Machine-learning estimates, not calculations

{"compound": "Cu3NbS4(110) [P-43m]/LaScO3(100) [Pnma] interface", "method": "ML-r²SCAN+rVV10", "work of separation per unit area [J/m²]": 0.9}
{"compound": "Pm-3m HfIr3(100) on Fm-3m NdTe(100)", "method": "ML-r²SCAN+rVV10", "work of separation per unit area [J/m²]": 3.2}
{"compound": "HfO2(110) [Fm-3m]/ZrO2(110) [Fm-3m] interface", "method": "ML-r²SCAN+rVV10", "work of separation per unit area [J/m²]": 3.7}
{"compound": "LaCd(100) [Pm-3m]/Ba3SnO(111) [Pm-3m] interface", "method": "ML-r²SCAN+rVV10", "work of separation per unit area [J/m²]": 1.5}
{"compound": "Mg(0001) [P6_3/mmc]/LiBr(110) [Fm-3m] interface", "method": "ML-r²SCAN+rVV10", "remark": "this method failed a lab check: work of separation", "work of separation per unit area [J/m²]": 0.2}
{"compound": "MoTe2(001) [P2_1/m]/Sn(110) [I4_1/amd] interface", "method": "ML-r²SCAN+rVV10", "work of separation per unit area [J/m²]": 0.5}
{"compound": "Nd2O2S(0001) [P-3m1]/AgCuS(001) [Cmcm] interface", "method": "ML-r²SCAN+rVV10", "work of separation per unit area [J/m²]": 1}
{"compound": "Pm-3m ScPt(110) on P4/mmm PdHg(101)", "method": "ML-r²SCAN+rVV10", "work of separation per unit area [J/m²]": 2.4}